Surrogate-model predictions

Compound  Functional  Separation work [J/m2]
ThGe(100) [Fm-3m] on top of K(110) [Im-3m]  ML-estimated r2SCAN+rVV10  0.65